At the ML-r2SCAN level, Co3IrSb12 [R-3, rhombohedral] shows a volume per atom of 23.6 Å³ per atom.
At the ML-r2SCAN level, RbClO4 [F-43m, cubic] shows an αe of 7.1 Å³ per formula unit.
At the ML-r2SCAN+rVV10 level, the cubic SrO(100)/orthorhombic TiP2S6(100) interface shows an interface dipole of -1.13 eV.
At the ML-r2SCAN+rVV10 level, ZnAl4As4Se [R3m, rhombohedral] (calculated at 300 K) shows a % of heat-carrying phonon scattering from 4ph processes of 13.6.
According to ML-r2SCAN+U shifted to the HSE06 gap, AlVO3 [P21/m] has a threshold energy for direct absorption of 1 per micrometer of 3.57 eV.
According to ML-r2SCAN, Zr3NbMg4 [Pmmm] has a largest principal value of ωp of 3.32 eV.
At the ML-r2SCAN level, a neutral vacancy on the selenium sublattice (V_Se) in Ca15PoSe14 [P-3m1, trigonal] shows a change in total supercell magnetisation on introducing a vacancy of 0.003 μ_B.
At the ML-r2SCAN level, CaRu2Ga2N [P4mm, tetragonal] shows a bandwidth of hyperbolic dispersion of 0.000 eV.
According to ML-r2SCAN, YZr2V5 [Immm, orthorhombic] has a 700–1350 nm absorption cross section per volume of a sphere in water in the small-particle limit of 4.51 μm²/μm³.
At the ML-r2SCAN with spin–orbit coupling level, BaZnF4 [Pbcn] shows a VB spin-splitting coefficient α of 0.0000 eV Å.
According to ML-r2SCAN+U, BaNdPtRhO5 [P4/mmm] has a visible light transmission (VLT) through a 10 nm film of 72.4 %.
At the ML-r2SCAN level, YGaS3 [R-3, rhombohedral] shows a m*h,∥c of 1.01 m_0.
At the ML-r2SCAN and r2SCAN+rVV10 level, ordered Sr0.25Ca0.75Te0.5Se0.5 [P4/mmm, tetragonal] shows an ε_ionic of 6.1.
At the ML-r2SCAN level, Li10Ag6Ge4PtO18 [R-3c, rhombohedral] shows an elastic modulus of 100 GPa.
According to ML-r2SCAN, ordered BaRaNa0.5Li0.5F7 [C2/c, monoclinic] has a κ_min of 0.672 W m⁻¹ K⁻¹.
At the ML-r2SCAN level, Zn5Pt5Au2 [P-1] shows an rms electron group velocity at EF of 7.9 ×10⁵ m/s.
According to ML-r2SCAN+rVV10 with HSE06 band edges, an orthorhombic BiNbO4(010)/orthorhombic Ba2ZnBi2(110) heterostructure has a conduction band offset (BiNbO4 relative to Ba2ZnBi2) of 0.35 eV.
According to ML-r2SCAN with spin–orbit coupling, CsK2ReO5 [Immm, orthorhombic] has a spin-splitting parameter α of the conduction band of 0.0000 eV Å.
According to ML-r2SCAN, CoSbO3F [P-1, triclinic] has a maximum polar-mode LO frequency ωLO of 818 cm^-1.
At the ML-r2SCAN level, BaCaGeO3 [C2/m, monoclinic] shows a specific heat at constant volume at 298 K of 0.426 J/g·K.
According to ML-r2SCAN+rVV10, an Y(0001) coating on NiGe(111) has a separation between the metal and substrate slabs of 1.79 Å.
According to ML-r2SCAN, La3BeAlS7 [P63, hexagonal] has a vibrational Helmholtz energy A_vib at 50 K of 40.9 meV atom⁻¹.
At the ML-r2SCAN level, Ni3S2 [R32] shows a shear sound velocity of 3.28 km s⁻¹.
At the ML-r2SCAN shifted to the HSE06 gap level, TlYO2(CO3) [P63/mmc, hexagonal] shows a threshold energy for direct absorption of 10 per micrometer of 5.22 eV.
At the ML-r2SCAN level, BaTa2O6 [C2/m, monoclinic] (calculated at 300 K) shows a lattice thermal conductivity κL for 100 nm grains of 3.14 W m⁻¹ K⁻¹.
According to ML-r2SCAN+rVV10, ScSnS3 [R-3] has a volumetric mass density of 3.74 g cm⁻³.
According to ML-r2SCAN, Ca2Au3AgSi4 [P-4m2] has a ρλ of 14.5 ×10⁻¹⁶ Ω m².
At the ML-r2SCAN level, Hf3Mn2N5 [Immm, orthorhombic] shows a maximum atomic magnetic moment μ_max of 3.63 μ_B.
According to ML-r2SCAN, Mn2YSn [Fm-3m, cubic] has a volume dependence of the magnetic moment, ∂ln m/∂ln V of 0.54.
According to ML-r2SCAN+rVV10, Ga6Se7 [P21/m, monoclinic] has a ⟨ωph⟩ of 142 cm^-1.
According to ML-HSE06, CaO2 [Pnnm, orthorhombic] has a predicted band-gap energy (incl. SOC) of 5.22 eV.
According to ML-r2SCAN+rVV10, Rb10Hf3Sn2Cl25F5 [P-1, triclinic] has an E_form (SOC) of -2.36 eV atom⁻¹.